- SrZnF4 (001) (I41/a) with a Zr2InN (0001) (P63/mmc) overlayer: ML-r2SCAN+rVV10 shortest distance across 2.13 Å
- BaTiO3 (110) (P4mm) with a CaCd2P2 (0001) (P-3m1) overlayer: ML-r2SCAN+rVV10 shortest distance across 2.25 Å